Machine-learning estimates, not calculations

## Fm-3m ScSe(100)/Pnma PtGe(001) interface
surrogate r2SCAN+rVV10 results
ideal work of separation: 1.63 J/m2

## P63/mmc Cr2AlC(10-10) on P63/mmc Mo2GaC(0001)
surrogate r2SCAN+rVV10 results
ideal work of separation: 3.64 J/m2

## P-42_1c Pd4S(100)/P2_1/m TiS3(001) interface
surrogate r2SCAN+rVV10 results
remark: this method failed a lab check: work of separation
ideal work of separation: 1.31 J/m2

## P2_1/m Ir4Si5(001)/R-3m RbHoS2(0001) interface
surrogate r2SCAN+rVV10 results
remark: this method failed a lab check: work of separation
ideal work of separation: 0.34 J/m2

## R3m GeTe(11-20) on Pnma TcP3(100)
surrogate r2SCAN+rVV10 results
ideal work of separation: 0.9 J/m2

## C2/m NbTe2(20-1)/P6_3/mmc C(0001) interface
surrogate r2SCAN+rVV10 results
ideal work of separation: 0.33 J/m2

## Fm-3m YB12(111)/P4_2/mnm MnO2(101) interface
surrogate r2SCAN+rVV10 results
remark: this method failed a lab check: work of separation
ideal work of separation: 3.5 J/m2

## C2/m AlNbO4(20-1)/P-31m BaSb2O6(11-20) interface
surrogate r2SCAN+rVV10 results
ideal work of separation: 0.72 J/m2

## P42/mnm IrO2(101) on P-6m2 ZrTe(10-11)
surrogate r2SCAN+rVV10 results
ideal work of separation: 4.16 J/m2

## Cmcm TaB(111)/Pnma YFeO3(001) interface
surrogate r2SCAN+rVV10 results
remark: this method failed a lab check: work of separation
ideal work of separation: 2.92 J/m2

## P6_3/mmc Pt2B(0001)/F-43m CdSe(111)A interface
surrogate r2SCAN+rVV10 results
remark: this method failed a lab check: work of separation
ideal work of separation: 1.34 J/m2

## P6_3/mmc Cr2AlC(0001)/P-43m Cu3VS4(110) interface
surrogate r2SCAN+rVV10 results
remark: this method failed a lab check: work of separation
ideal work of separation: 2.77 J/m2

## Fm-3m Ir(110)/Ibam SiS2(110) interface
surrogate r2SCAN+rVV10 results
remark: this method failed a lab check: work of separation
ideal work of separation: 1.37 J/m2

## R-3m KPrO2(10-14) on P21/m HfSe3(001)
surrogate r2SCAN+rVV10 results
ideal work of separation: 0.65 J/m2

## P4/mcc NbTe4(100)/Fm-3m ThO2(111) interface
surrogate r2SCAN+rVV10 results
remark: this method failed a lab check: work of separation
ideal work of separation: 0.51 J/m2

## Cmmm Ta5B6(010)/R-3m Ti8C5(01-15) interface
surrogate r2SCAN+rVV10 results
ideal work of separation: 4.5 J/m2

## Fm-3m ThN(100)/P6_3/mmc Co(10-10) interface
surrogate r2SCAN+rVV10 results
ideal work of separation: 3.01 J/m2

## P-62m Pd2Si(10-10) on Im-3m Mo(110)
surrogate r2SCAN+rVV10 results
ideal work of separation: 4.27 J/m2

## P6_3/mmc Nb2GaC(0001)/P6_3/mmc PtSb(10-10) interface
surrogate r2SCAN+rVV10 results
ideal work of separation: 3.27 J/m2

## Pmc21 AlGaN2(100) [wurtzite (11-20)] on R-3c Ba3W2O9(11-20)
surrogate r2SCAN+rVV10 results
ideal work of separation: 0.82 J/m2

## I4/mmm WSi2(001) on R-3m Bi2GeTe4(0001)
surrogate r2SCAN+rVV10 results
remark: this method failed a lab check: work of separation
ideal work of separation: 0.63 J/m2

## Pm-3m TmTl(110)/Pm-3m Sr3BiN(110) interface
surrogate r2SCAN+rVV10 results
remark: this method failed a lab check: work of separation
ideal work of separation: 1.13 J/m2

## Im-3m Na(100)/Pm-3m ScAl3(100) interface
surrogate r2SCAN+rVV10 results
ideal work of separation: 1.01 J/m2

## Pm-3m HfRu(110) on P-4m2 Ga2AsP(112) [zincblende (110)]
surrogate r2SCAN+rVV10 results
remark: this method failed a lab check: work of separation
ideal work of separation: 2.72 J/m2

## Im-3m W(111)/R-3m TlErS2(0001) interface
surrogate r2SCAN+rVV10 results
remark: this method failed a lab check: work of separation
ideal work of separation: 1.07 J/m2

## F-43m ZnTe(110)/Immm RbO(011) interface
surrogate r2SCAN+rVV10 results
ideal work of separation: 0.2 J/m2

## I4_1md NbAs(001)/I4/mcm Nb5Ge3(110) interface
surrogate r2SCAN+rVV10 results
ideal work of separation: 4.48 J/m2

## I-43d Y2C3(100) on P63/mmc Hf(0001)
surrogate r2SCAN+rVV10 results
ideal work of separation: 3.53 J/m2

## Fm-3m GdSb(100)/Pm-3m Cu3Au(111) interface
surrogate r2SCAN+rVV10 results
ideal work of separation: 1.86 J/m2

## Fm-3m ZrB12(110)/R-3m RbErO2(10-14) interface
surrogate r2SCAN+rVV10 results
remark: this method failed a lab check: work of separation
ideal work of separation: 1.63 J/m2

## Fm-3m Li2Se(110)/I4/mmm SrO2(001) interface
surrogate r2SCAN+rVV10 results
ideal work of separation: 0.39 J/m2

## Pm-3m Pd3Sn(111) on Fm-3m Al(100)
surrogate r2SCAN+rVV10 results
ideal work of separation: 3.06 J/m2